Estimated by a model fitted to DFT

monoclinic HfO2 (P21/c), P on O's site next to interstitial O by ML-HSE06 => Eb for neutral defects (positive = bound) 3.21 eV
monoclinic ZrO2 (P21/c), N on O's site next to Na on Zr's site by estimated HSE06 => Eb for (N_O-Na_Zr) (q = +1) from N_O (q = +2) + Na_Zr (q = -1) (positive = bound) 3.17 eV
c-Si, (Kᵢ–Naᵢ) defect complex by ML-predicted HSE06 => Eb for (Kᵢ-Naᵢ) (q = +2) from Kᵢ (q = +1) + Naᵢ (q = +1) (positive = bound) -0.27 eV
4H-SiC (No. 186), (Y_C–Fᵢ) defect complex by ML-predicted HSE06 => Eb for Fermi level in the middle of the gap (positive = bound) 1.68 eV
cubic In₂O₃, (Si_In–Ti_In) defect complex by estimated HSE06 => Eb for (Si_In-Ti_In) (q = +2) from Si_In (q = +1) + Ti_In (q = +1) (positive = bound) -0.03 eV
hexagonal GeO₂, (Li_Ge–Si_Ge) defect complex by estimated HSE06 => Eb for (Li_Ge-Si_Ge) (q = +1) from Li_Ge (q = +1) + Si_Ge (q = 0) (positive = bound) 0.56 eV
2H-WSe₂, (Be_W–Br_Se) defect complex by ML-HSE06 => Eb for (Be_W-Br_Se) (q = -1) from Be_W (q = -2) + Br_Se (q = +1) (positive = bound) 1.29 eV
indium gallium zinc oxide (InGaZnO₄) (No. 10), (Ca_Zn–Si_Zn) defect complex, ordered alloy structure by ML-predicted HSE06 => Eb for Fermi level at the valence band maximum (positive = bound) 0.1 eV
wurtzite GaN (P63mc), C on N's site next to Se on N's site by estimated HSE06 => Eb for (C_N-Se_N) (q = +1) from C_N (q = 0) + Se_N (q = +1) (positive = bound) 0.27 eV
beta-Ga₂O₃ (No. 12), (Cl_O–Beᵢ) defect complex by ML-predicted HSE06 => Eb for neutral defects (positive = bound) 0.05 eV
wurtzite AlN (P63mc), Si on Al's site next to interstitial C by estimated HSE06 => Eb for (Si_Al-Cᵢ) (q = 0) from Si_Al (q = +1) + Cᵢ (q = -1) (positive = bound) 1.25 eV
alpha-quartz SiO₂, (Ga_Si–Cᵢ) defect complex by ML-estimated HSE06 => Eb for neutral defects (positive = bound) 3.86 eV
zinc-blende GaAs, (C_As–Mn_Ga) defect complex by ML-estimated HSE06 => Eb for (C_As-Mn_Ga) (q = 0) from C_As (q = -1) + Mn_Ga (q = +1) (positive = bound) 0.35 eV
corundum (Al₂O₃), (Si_Al–Si_O) defect complex by ML-estimated HSE06 => Eb for (Si_Al-Si_O) (q = +3) from Si_Al (q = +1) + Si_O (q = +2) (positive = bound) 0.31 eV
beta-Si₃N₄ (No. 176), (As_Si–Oᵢ) defect complex by ML-predicted HSE06 => Eb for Fermi level in the middle of the gap (positive = bound) 1.83 eV
Si₂N₂O (No. 36), (O_Si–Y_Si) defect complex by ML-estimated HSE06 => Eb for (O_Si-Y_Si) (q = -1) from O_Si (q = 0) + Y_Si (q = -1) (positive = bound) 1.4 eV
zinc-blende InP (F-43m), B on In's site next to O on P's site by estimated HSE06 => Eb for (B_In-O_P) (q = +1) from B_In (q = 0) + O_P (q = +1) (positive = bound) 0.44 eV
2H-MoS₂ (No. 194), (Be_Mo–Beᵢ) defect complex by ML-HSE06 => Eb for (Be_Mo-Beᵢ) (q = -2) from Be_Mo (q = -3) + Beᵢ (q = +1) (positive = bound) 2.53 eV
zinc-blende ZnSe (No. 216), (Si_Se–Niᵢ) defect complex by ML-predicted HSE06 => Eb for (Si_Se-Niᵢ) (q = +1) from Si_Se (q = 0) + Niᵢ (q = +1) (positive = bound) 1 eV
HfSiO₄ (No. 141), (Mo_Si–V_Si) defect complex by surrogate HSE06 => Eb for (Mo_Si-V_Si) (q = -3) from Mo_Si (q = +1) + V_Si (q = -4) (positive = bound) 1.61 eV
cubic Y2O3 (Ia-3), interstitial Cl next to interstitial Li by ML-HSE06 => Eb for neutral defects (positive = bound) 3.26 eV
zinc-blende AlAs (No. 216), (Cd_Al–F_As) defect complex by ML-estimated HSE06 => Eb for neutral defects (positive = bound) 2.13 eV
rutile (TiO₂), (Ca_Ti–Cu_Ti) defect complex by ML-predicted HSE06 => Eb for (Ca_Ti-Cu_Ti) (q = 0) from Ca_Ti (q = 0) + Cu_Ti (q = 0) (positive = bound) 0.72 eV
zinc-blende GaP (F-43m), Lu on Ga's site next to a vacancy of P by ML-predicted HSE06 => Eb for (Lu_Ga-V_P) (q = +1) from Lu_Ga (q = 0) + V_P (q = +1) (positive = bound) 0.74 eV
rhombohedral LaAlO₃, (Be_Al–Crᵢ) defect complex by estimated HSE06 => Eb for (Be_Al-Crᵢ) (q = -1) from Be_Al (q = -1) + Crᵢ (q = 0) (positive = bound) 0.56 eV
2H-WS2 (P63/mmc), Sc on W's site next to Ti on W's site by ML-predicted HSE06 => Eb for Fermi level at the conduction band minimum (positive = bound) -1.72 eV
MgO (Fm-3m), Ga on Mg's site next to Zr on Mg's site by surrogate HSE06 => Eb for (Ga_Mg-Zr_Mg) (q = -1) from Ga_Mg (q = -1) + Zr_Mg (q = 0) (positive = bound) 0.58 eV
diamond-cubic Ge (Fd-3m), Al on Ge's site next to Zn on Ge's site by surrogate HSE06 => Eb for (Al_Ge-Zn_Ge) (q = -3) from Al_Ge (q = -1) + Zn_Ge (q = -2) (positive = bound) -0.93 eV
diamond (C), (O_C–Cᵢ) defect complex by ML-HSE06 => Eb for (O_C-Cᵢ) (q = -2) from O_C (q = -1) + Cᵢ (q = -1) (positive = bound) 4.83 eV
hafnium zirconium oxide (HfZrO₄) (No. 7), (I_O–V_O) defect complex, ordered alloy structure by estimated HSE06 => Eb for neutral defects (positive = bound) 1.05 eV
zincite (ZnO), (La_Zn–Niᵢ) defect complex by ML-estimated HSE06 => Eb for (La_Zn-Niᵢ) (q = +1) from La_Zn (q = +1) + Niᵢ (q = 0) (positive = bound) 0.08 eV